A fitted model's guesses for possibly hypothetical materials (not first-principles results)

With ML-HSE06 hybrid DFT, we obtain for Ba4Pb4Ti3Nb4S24 (space group Cm, No. 8) a formation energy of -1.3 eV/atom.
With ML-r²SCAN+rVV10, we obtain for MoSi4C6 (space group Cmcm, No. 63) a shear modulus of 175 GPa.
Calculations on amorphous B0.9Ga0.1O1.5 in contact with 4H-SiC with ML-r²SCAN with hybrid band edges (remark: a learned potential made the glass; this method failed a lab check) yield an electron barrier of 3.0 eV.
With ML-r2SCAN meta-GGA, we obtain for a (100)-oriented Sr2PdTeO6 surface (space group C2/m, No. 12) a surface energy of 1.0 J/m2.